Estimates from a network trained on simulations (not first-principles results).

We ran ML-r²SCAN+rVV10 on SrSe(100) [Fm$\bar{3}$m]/Sb$_{2}$S$_{3}$(100) [Pnma] (remark: this method failed a lab check) and found that its W$_{sep}$ is 0.30 J m⁻². When ZrPt2Cu (P4/mmm) is calculated with ML-PBEsol+SOC, the bulk resistivity at room temperature is 12.9 uOhm cm. We ran ML-r²SCAN+rVV10 on C$_{2}$SO$_{4}$F$_{4}$ (P2$_{1}$/c, no. 14) (T/K = 300) and found that its phonon thermal conductivity of the isotopically pure crystal is 1.18 W m⁻¹ K⁻¹. We ran ML-r²SCAN+rVV10 with HSE06 band edges on an AgScO$_{2}$(01$\bar{1}$2) [R$\bar{3}$m]/Ca$_{4}$As$_{2}$O(001) [I4/mmm] heterostructure and found that its valence band offset E$_{v}$(AgScO$_{2}$) − E$_{v}$(Ca$_{4}$As$_{2}$O) is -2.14 eV. When interstitial B in Li3BO3 (P21/c) is calculated with ML-HSE06 hybrid DFT (remark: further charges may be stable), the (0/−1) defect level above the top of the valence band is 4.95 eV. When SrPd$_{5}$Ag$_{7}$ (Imm2, no. 44) is calculated with ML-r2SCAN meta-GGA, the predicted bandgap is 0.00 eV. We ran ML-r²SCAN with HSE06 band edges on Sc2Pt on α-Ga2O3(0001) (remark: this method failed a lab check) and found that its n-type Schottky barrier height is -0.06 eV. We ran ML-r2SCAN meta-GGA on Hf$_{3}$ScAl$_{4}$Cu$_{4}$Ni$_{3}$Rh (P6$_{3}$mc, no. 186) and found that its bulk resistivity at room temperature is 54 uOhm cm. When BaLaGaWO$_{6}$ (P1, no. 1) is calculated with ML-r²SCAN+U and HSE06, the ε$_{s}$ is 26.4. We ran ML-r2SCAN meta-GGA on Ti4CuBi2 (I4/mcm) and found that its G is 50 GPa. We ran ML-r2SCAN meta-GGA on Ca2Zn5InAu3 (P3m1) and found that its formation energy from the elements is -0.44 eV/atom. When Hg$_{2}$O (Cm, no. 8) is calculated with ML-r2SCAN meta-GGA, the formation energy from the elements is -0.24 eV/atom. We ran ML-r2SCAN meta-GGA on SrYB₁₂ (Fm3̄m) and found that its predicted bandgap is 0.00 eV. When the In$_{0.25}$Al$_{0.75}$As$_{0.4375}$Sb$_{0.5625}$/Al$_{0.3125}$In$_{0.6875}$As heterojunction on a (001) InAs substrate is calculated with ML-HSE06+SOC (remark: this method failed a lab check), the valence band offset E$_{v}$(In$_{0.25}$Al$_{0.75}$As$_{0.4375}$Sb$_{0.5625}$) − E$_{v}$(In$_{0.6875}$Al$_{0.3125}$As) is 0.17 eV. When the Ba self-interstitial (Ba$_{i}$) in Ba$_{3}$CaO$_{4}$ (Cmmm, no. 65) is calculated with ML-r²SCAN with HSE06 band edges (remark: further charges may be stable), the (+1/0) defect level above the top of the valence band is 3.34 eV. We ran ML-r2SCAN meta-GGA on amorphous Sn50In33B17 oxide (remark: a learned potential made the glass) and found that its total dielectric constant (electronic + ionic) is 13.9.